orthorhombic perovskite-structured YAlO3(001)/Fe(110) interface / ML-r2SCAN+rVV10 (remark: this method failed a lab check) / work of separation W_sep 1.88 J/m^2
antifluorite-structured Na2O(111)/Rh(111) interface / ML-r2SCAN+rVV10 (remark: this method failed a lab check) / work of separation W_sep 0.69 J/m^2
rutile-structured RuO2(110)/AgMg(110) interface / ML-r2SCAN+rVV10 (remark: this method failed a lab check) / work of separation W_sep 2.56 J/m^2
anti-CdI2-structured Ta2C(01−12)/Pt(001) interface / ML-r2SCAN+rVV10 (remark: this method failed a lab check) / work of separation W_sep 5.14 J/m^2
monazite-structured LaPO4(010)/Ba(110) interface / ML-r2SCAN+rVV10 (remark: this method failed a lab check) / work of separation W_sep 0.70 J/m^2
rock salt-structured SrO(001)/CuAu(101) interface / ML-r2SCAN+rVV10 (remark: this method failed a lab check) / work of separation W_sep 0.89 J/m^2
orthorhombic perovskite-structured YAlO3(001)/TiAl(101) interface / ML-r2SCAN+rVV10 (remark: this method failed a lab check) / work of separation W_sep 1.88 J/m^2
Au(111) on ZnF2(100) (rutile structure) / ML-r2SCAN+rVV10 (remark: this method failed a lab check) / work of separation W_sep 0.37 J/m^2